MgY2Te4 in Pnma / ML-DFT (r2SCAN) / shear modulus 16.6 GPa